ML estimates for known or invented materials (not calculations).

We ran ML-DFT-r2SCAN on Ag3Cu2Al15Ca9Sr6 (P4/mmm) and found that its predicted E_gap is 0.00 eV.